Estimates for ideal, clean interfaces

With estimated r2SCAN+rVV10, we obtain for MoSi2 (001) grown on Pd13Te3 (100) a work of separation W_sep of 3.89 J m⁻².